Machine-learning estimates, not calculations

1. cubic Sc2O3 (Ia-3), C on O's site next to S on O's site: ML-predicted HSE06 (remark: shallow levels aren't counted) +1/0 ionization level above the VBM 3.21 eV
2. monoclinic HfO2, Y on Hf's site next to interstitial N: ML-HSE06 fixed-charge binding energy (q = +3) 0.71 eV
3. CdTe, interstitial Mn atom in charge state 0, zinc-blende: surrogate HSE06 long-range migration barrier 0.44 eV
4. β-Ga2O3, Be_Ga-Br_O complex: ML-predicted HSE06 complex binding energy, Be_Ga(0) + Br_O(+1) → Be_Ga–Br_O(+1) 0.86 eV
5. hexagonal La2O3, C_La-Si_La pair: ML-predicted HSE06 (remark: shallow levels aren't counted) -4/-6 ionization level above the VBM 4.85 eV
6. α-Al2O3 (R-3c), complex of one K atom in place of a host Al atom and the C-on-O substitution at nearest-neighbour separation: estimated HSE06 pair binding energy (C_O(-2) + K_Al(-2) → C_O–K_Al(-4)) -1.23 eV
7. 4H-SiC, Au at a site normally held by C immediately neighbouring As on the C sublattice: ML-estimated HSE06 energy gain upon As_C(+1) + Au_C(-1) → As_C–Au_C(0) 0.59 eV
8. InGaZnO4 (P2/m), Hf on Zn's site next to W on Ga's site, an ordered alloy: surrogate HSE06 energy gain upon Hf_Zn(+2) + W_Ga(+1) → Hf_Zn–W_Ga(+3) -0.44 eV
9. zinc-blende InP, one H atom in an interstitial position next to Li at a site normally held by In: ML-HSE06 (remark: shallow levels aren't counted) position of the 0/-1 level above the VBM 0.09 eV
10. SnO2 (P42/mnm), migration of interstitial sulfur, rutile, charge +4: ML-estimated r2SCAN diffusion barrier 1.66 eV
11. wurtzite GaN (P63mc), Ag_Ga-Be_Ga complex: ML-HSE06 energy gain upon Ag_Ga(+1) + Be_Ga(0) → Ag_Ga–Be_Ga(+1) 0.72 eV
12. zircon, ZrSiO4, silver in place of one silicon atom paired with strontium replacing a silicon atom: estimated HSE06 energy lowering upon pairing, Ag_Si(0) + Sr_Si(0) → Ag_Si–Sr_Si(0) 1.18 eV
13. zinc-blende ZnSe (F-43m), first-neighbour pair formed by Ca substituting for Zn and N on the Se sublattice: ML-HSE06 binding energy (positive if they attract) (Ca_Zn(0) + N_Se(-1) → Ca_Zn–N_Se(-1)) 0.43 eV
14. zinc-blende SiGe, nearest-neighbour pair of an extra Li atom between lattice sites and interstitial Li, an ordered alloy: ML-estimated HSE06 neutral-state association energy 0.06 eV
15. zinc-blende GaAs (F-43m), substitutional N on the As sublattice paired with Ti in place of one Ga atom: estimated HSE06 binding energy (positive if they attract) (between neutral defects) 0.32 eV
16. monoclinic ZrO2 (P21/c), Be on Zr's site next to Y on Zr's site: ML-HSE06 fixed-charge binding energy (q = -3) -0.05 eV
17. diamond cubic Si (Fd-3m), 1NN complex of interstitial Cu with the Se_Si substitutional defect: ML-predicted HSE06 binding energy associated with Se_Si(+1) + Cu_i(+1) → Se_Si–Cu_i(+2) -0.14 eV
18. fluorite CaF2, substitutional P on the Ca sublattice next to Y on the Ca site: ML-predicted HSE06 charge-conserving binding energy for P_Ca(-1) + Y_Ca(+1) → P_Ca–Y_Ca(0) 0.71 eV
19. BAs (F-43m), interstitial Cr, q = +3, zinc-blende: ML-r2SCAN migration barrier 2.49 eV
20. bixbyite In2O3, Nb occupying one In site with the Fe_i defect as its nearest neighbour: ML-predicted HSE06 (remark: shallow levels aren't counted) ε(+5/+4) − E_V 0.27 eV
21. Hf0.5Zr0.5O2 in hafnia's polar orthorhombic form, with Hf and Zr in alternate (001) planes, Sc replacing a Hf atom paired with Ta substituting for Zr: estimated HSE06 binding energy for Sc_Hf(-1) + Ta_Zr(-1) → Sc_Hf–Ta_Zr(-2) -0.07 eV
22. wurtzite ZnO, I_O-In_Zn complex: ML-predicted HSE06 fixed-charge binding energy (q = +2) -0.66 eV
23. germanium, Ni interstitial beside Se in place of one Ge atom: surrogate HSE06 binding energy when E_F lies at mid-gap -0.02 eV
24. anatase TiO2, B at a site normally held by Ti adjacent to the Ti vacancy: ML-predicted HSE06 energy lowering upon pairing, B_Ti(+1) + v_Ti(0) → B_Ti–v_Ti(+1) 1.16 eV
25. zinc-blende ZnS, substitutional beryllium on the zinc sublattice paired with germanium at a zinc site: ML-estimated HSE06 reaction energy gain for Be_Zn(0) + Ge_Zn(+2) → Be_Zn–Ge_Zn(+2) 0.14 eV
26. rock-salt MgO, extra Cr atom between lattice sites as a nearest neighbour of one Be atom in place of a host Mg atom: ML-predicted HSE06 binding energy of the neutral pair 1.46 eV
27. wurtzite AlN, Na substituting for Al beside Li in place of one Al atom: ML-estimated HSE06 fixed-charge binding energy for Li_Al(-1) + Na_Al(0) → Li_Al–Na_Al(-1) 0.98 eV
28. diamond (C), C_i-Ni_i pair: ML-estimated HSE06 (remark: shallow levels aren't counted) distance of the -1/-2 level below the conduction band 0.11 eV
29. wurtzite BeO, Sr in place of one Be atom beside Se replacing an O atom: ML-predicted HSE06 pair binding energy at total charge 0 0.52 eV
30. hafnon, HfSiO4, As_O + V_O complex in the +1 charge state: ML-estimated r2SCAN long-range migration barrier 2.96 eV
31. zinc-blende GaP, nearest-neighbor pair of a Co_i interstitial and a Ga vacancy: surrogate HSE06 (remark: shallow levels aren't counted) 0/-1 ionization level above the VBM 0.43 eV
32. SnO, K_int(+1), tetragonal: surrogate r2SCAN migration barrier 0.57 eV